Estimates only: a machine-learned model predicted what each named method would give, and no value below is a calculation or measurement. Some random noise has been added.

With ML-predicted HSE06, the sequential binding energy (energy with which the preformed neutral cluster holds one further neutral interstitial) for a single Cr interstitial trapped by a vacant site bordered by three Mg in substitutional positions in Si (Fd-3m) is about 1.8 eV.
For the neutral complex binding energy for N occupying one Ge site as a nearest neighbour of a substitutional Ag atom in Ge, the ML-predicted HSE06 value is 1.8 eV.
Based on ML-predicted HSE06, the interstitial detachment energy (cost of moving the added interstitial far from the cluster, all species neutral) for Na at an interstitial site bound to a dopant-vacancy complex of composition Te2V in silicon is estimated at about 1.3 eV.
Evaluating the sequential binding energy (energy with which the preformed neutral cluster holds one further neutral interstitial) for Li at an interstitial site attached to the dopant-decorated vacancy S3V in Si with ML-predicted HSE06 gives 2.0 eV.
We report the ML-predicted HSE06 pair binding strength (energy by which the neutral pair lies below its separate neutral constituents) for the Co-on-Si substitution adjacent to an interstitial Cu atom in SiGe as 1.9 eV.
Note that the ML-predicted HSE06 total vacancy-dopant binding energy for a vacancy with one Sn and three Te on neighbouring lattice sites in silicon (remark: all defects neutral) is about 9.0 eV.
As for the nearest-neighbour pair of an interstitial Ag atom and the Zr interstitial in SiGe (F-43m), the binding energy (neutral pair relative to its separate neutral parts, positive if bound) with ML-predicted HSE06 comes out at 0.81 eV.
The ML-predicted HSE06 value of the binding energy (cost of moving the two defects far apart, all species neutral) for the Al_Ge substitutional defect next to an extra Mn atom between lattice sites in germanium is about 1.7 eV.
The short answer is that the ML-predicted HSE06 pair binding energy (energy of the isolated neutral defects minus that of the neutral pair) for a pair of adjacent defects in SiGe, ordered as zinc blende (the real alloy is random) comprising Cr occupying one Si site and a vacant Si site is 0.71 eV.
For a cluster of one Al and three Sn substituted next to a vacancy in germanium, we find the ML-predicted HSE06 vacancy-dopant cluster binding energy (amount by which the neutral cluster lies below all its isolated neutral parts) to be about 2.3 eV.
The ML-predicted HSE06 data give the vacancy-dopant cluster binding energy (amount by which the neutral cluster lies below all its isolated neutral parts) for a dopant-vacancy complex of composition B4V in Si (Fd-3m) as about 2.91 eV.
For the defect binding energy (pair and separate parts all uncharged, positive means bound) for a complex of the Sc-on-Si substitution and Mn on a host lattice site at nearest-neighbour separation in silicon, the ML-predicted HSE06 value is about 1.7 eV.
Note on a single B2V defect in Ge with an extra Li atom between lattice sites attached: interstitial trapping energy (energy before capture minus energy after, neutral charge states throughout) with ML-predicted HSE06 is 2.2 eV.
For germanium containing a single Co interstitial attached to a dopant-vacancy complex of composition S3V (remark: all defects neutral), the ML-predicted HSE06 binding energy of the added interstitial is 2.3 eV.
ML-predicted HSE06 predicts the binding energy (separated minus paired, all defects neutral) for the first-neighbour pair formed by one F atom in place of a host Ge atom and the Cu_i defect in SiGe to be 2.44 eV.
At the ML-predicted HSE06 level, the binding energy (separated minus paired, all defects neutral) for the Sn-on-Ge substitution and Ag at an interstitial site in adjacent positions in the Ge lattice is 0.2 eV.
